Estimated by a model fitted to DFT

Q: What does ML-estimated DFT-HSE06 give for the Mg-Sc pair (Mg_{Ga}–Sc_{Ga}) in monoclinic gallium oxide?
A: The association energy (positive = bound) for Fermi level at the conduction band minimum is 0.04 eV.